Surrogate-model predictions

At the ML-predicted r2SCAN+rVV10 level, Fm-3m Ag(110) on I4/mmm Sr2ZnN2(110) (remark: this method failed a lab check: work of separation) shows a W_sep of 1.1 J/m^2. At the ML-predicted r2SCAN+rVV10 level, an Im-3m Na (100)/P4/nmm InBi (001) junction shows a W_sep of 0.89 J/m^2. At the ML-predicted r2SCAN+rVV10 level, a P6_3/mcm Hf5Ge3 (0001)/Amm2 KNbO3 (100) junction (remark: this method failed a lab check: work of separation) shows a W_sep of 1.07 J/m^2. According to ML-predicted r2SCAN+rVV10, an I4/m Ti5Te4 (110)/Fm-3m TbAs (100) junction has a W_sep of 0.67 J/m^2. At the ML-predicted r2SCAN+rVV10 level, a F-43m AlSb (111)A/P-3m1 MgBe2N2 (0001) junction shows a W_sep of 0.57 J/m^2. At the ML-predicted r2SCAN+rVV10 level, a Fm-3m Pt (110)/I4/mcm Ta2B (211) junction shows a W_sep of 5.72 J/m^2. At the ML-predicted r2SCAN+rVV10 level, a Fm-3m PmPo (100)/R-3m NaTlO2 (10-14) junction (remark: this method failed a lab check: work of separation) shows a W_sep of 1.51 J/m^2. According to ML-predicted r2SCAN+rVV10, a C2/m TaSb2 (10-1)/P-3m1 PtSe2 (0001) junction has a W_sep of 0.42 J/m^2.